Estimates, from a fitted model

# ML-estimated forbidden gap [electronvolts]
KI0.94Br0.06O3: 3.8
KAg3GeSe3: 1.5
Bi10.4Sb2.6O20: 2.8
Ba3GeBi2Sb4Se14: 0.9
Sr2Y3GaS8: 2.9
Dy3Er0.99Ge0.01S6: 2.3
TiCsS4: 1.7
Ca3Mn4Te4: 1.6
Ca2ZnO2Cl2: 4.2
K1.94TaSc0.06AgS4: 2.7
C0.8O0.2: 2.3
CaSbBrO2 (space group I4/mmm): 3.6
Pb0.99Sr0.01F2 (space group Fm-3m, No. 225): 5.8
In1.85Cu0.15Se2.9: 1.3
SrCu2SnTe4: 0.79
K2Se0.1Te0.9ClF5: 3.8
Y3Mg2P3O14: 7.3
CsHgSb: 0.48
ErFe0.2Co0.8O3: 1.5
YbAgS1.82Se0.18: 1.9
ZnCr8Ni3O16: 2.9
Sr3Ru2O5F4: 0.9
ScH11Br2Se6 (space group P-1, No. 2): 2.4
NiO0.43F0.57: 3.0